Calculated results with some random noise added

romarchite (SnO), interstitial H beside F replacing an O atom by approximate HSE06 -> transition level above valence band (+2/0) -0.13 eV
wurtzite ZnO, nearest-neighbour configuration of one Al atom in place of a host Zn atom and the Cu-on-Zn substitution by approximate HSE06 -> +1/0 level relative to the VBM 2.11 eV
ferroelectric orthorhombic HfO2, Sc substituting for Hf by approximate HSE06 -> E(0/-1) − E_VBM 0.53 eV
zinc-blende ZnS, Na_Zn-V_S pair by approximate HSE06 -> transition level above valence band (+1/-1) 1.83 eV